Ni5Rh4 (I4/mmm), (301) surface by an ML model of the study of adsorption in HSE06+D4 (starting from r2SCAN's structures) -> OH adsorption energy (HSE06+D4) -0.17 eV
MoO₆P₂ (C2/c), 300 K by ML-r2SCAN meta-GGA -> isotopically pure κph 4.0 W/mK
NiNb8PTe8 (C2/m) by ML-r2SCAN+rVV10 -> estimated E_gap 0.00 eV
Ba₂Bi₂Ca₂Se (I4/mmm), temperature: 300 by ML-r2SCAN+rVV10 -> average lattice thermal conductivity κL at 300 K without isotope scattering (Boltzmann transport equation, r2SCAN) 1.57 W/mK
film of tetragonal CoSn₂(101) on monoclinic AlGa₃N₄(010) [wurtzite (11-20)] by ML-r2SCAN+rVV10 with HSE06 band edges (remark: this method failed a lab check) -> Schottky barrier height for electrons 1.54 eV
Co₂GaMg (Fm-3m), (110) face by ML-r2SCAN meta-GGA -> E_surf 1.60 J/m2
film of rhombohedral perovskite LaCuO₃(10-14) on monoclinic HgCdO₂(11-1) by ML-r2SCAN+rVV10 with HSE06 band edges (remark: this method failed a lab check) -> Schottky barrier height for electrons 0.72 eV
Cu2ScGaO4 (P-3m1), Zr on Sc's site by ML-DD-RSH-CAM (remark: further charges may be stable) -> charge-state transition level (0/+1) referenced to the VBM 3.28 eV